A fitted model's guesses for known or invented materials (not calculations).

ML-r²SCAN run on La9YMg2 (P4/mmm, No. 123) finished: transverse acoustic velocity = 1.8 km s⁻¹
ML-r²SCAN run on HfCd3 (Cmcm, No. 63) finished: ε″ (interband, 1.5 eV) = 25
ML-r²SCAN run on Mn2FeMg (I-4m2, No. 119) finished: atomization energy per atom = 3.1 eV atom⁻¹
ML-r²SCAN+rVV10 run on Cs30Hg7AsP16 (I222, No. 23) finished: predicted Eg^dir = 0.3 eV
ML-r²SCAN run on Ba8Ca3V6GaAu12 (Cm, No. 8) finished: largest on-site spin moment (sphere-integrated) = 2.1 μB
ML-r²SCAN, of the electrons alone, at long wavelengths run on Sc2TiGe2O9 (Cc, No. 9) finished: refractive index = 2.1
ML-r²SCAN run on DyCu2TcSnPbO6 (Pm, No. 6) (remark: 4f levels left out) finished: predicted lowest direct energy gap with spin–orbit effects = 0.8 eV
ML-r²SCAN run on Y3CrTe6 (Pnnm, No. 58) finished: ρ = 6.2 g/cc
ML-HSE06 run on PtYbSbO6 (P-31c, No. 163) finished: predicted lowest direct energy gap with spin–orbit effects = 3.0 eV
ML-r²SCAN run on As4Ge3Cr (P4/mmm, No. 123) finished: unscreened intraband plasma energy = 5.5 eV
ML-HSE06 run on Ca2TeS (Pma2, No. 28) finished: reflectance R (hν < Eg) = 0.14
ML-HSE06 run on InPS3 (P-31m, No. 162) finished: refractive index = 2.5
ML-r²SCAN+rVV10 run on Ba4MnCd2RuN2 (R3m, No. 160) finished: θ_Debye = 177 K
ML-r²SCAN run on InRuO3 (P6_322, No. 182) finished: energy gain of the FM state over the most stable alternative spin configuration = 2 meV per magnetic atom
ML-r²SCAN run on KBa2PaO5 (Immm), (121) surface, from the bulk band edges finished: E_vac − E_CBM = 0.4 eV
ML-r²SCAN+rVV10 run on YSc2In4Ga15Cu2 (Cmc2_1, No. 36) finished: total magnetic moment per atom = 0.00 μ_B/atom
ML-r²SCAN run on SrAl5CoCuNi (Fdd2) finished: θ_Debye = 462 K
ML-r²SCAN run on Mg6Co2Pt (P-3m1, No. 164) finished: ρλ along the most favorable axis = 19 ×10⁻¹⁶ Ω m²
ML-r²SCAN run on Ti3GeNi8 (R3m, No. 160) finished: visible light transmittance of a 10 nm film = 17 %
ML-r²SCAN run on CuGaAl (Imma) finished: magnetization = 0.02 T
ML-r²SCAN run on Pt3Zn2Al (Cmmm, No. 65) finished: imaginary part of the dielectric constant at a wavelength of 633 nm = 11
ML-r²SCAN run on Dy2Mg5Ag5 (Pmmm) finished: width of the energy range where the principal components of Re ε differ in sign = 0.00 eV
ML-r²SCAN+U run on Cs8SrLu7Fe8O24 (C2, No. 5) finished: gap to the next-higher conduction band in the same spin channel = 0.1 eV
ML-r²SCAN+U run on CaGa2O4 (P21/m), at 300 K finished: lattice thermal diffusivity αL = 3.5 mm²/s
ML-r²SCAN + spin-orbit coupling run on C20H26S4F2N8P4 (P-1, No. 2) finished: valence-band spin-splitting constant = 0.000 eV Å
ML-r²SCAN shifted to the HSE06 gap run on K2Mg(CO3)2 (R-3m, No. 166) finished: ordinary index no at 589 nm (E ⊥ c) = 1.6
ML-r²SCAN run on O (P63/mmc), neutral O vacancy, O-rich finished: Δμ_tot = 0.3 μB
ML-r²SCAN run on Nb6FeGa2 (P-62m, No. 189) finished: lowest free-carrier plasma energy = 2.3 eV
ML-r²SCAN run on La13Gd3O24 (P1, No. 1) finished: highest phonon frequency ω_max = 557 cm⁻¹
ML-r²SCAN+rVV10 shifted to the HSE06 gap run on Na6CeTe2Se8I2Cl2 (R3m) finished: birefringence at a wavelength of 589 nm = 0.4
ML-r²SCAN and HSE06 run on Gd(SO4)(OH) (P2_1/c, No. 14) finished: αel = 8 Å³ per formula unit
ML-r²SCAN run on SrIrPb (C2/m), neutral Sr vacancy finished: vacancy-induced change in total magnetic moment = 0.00 μB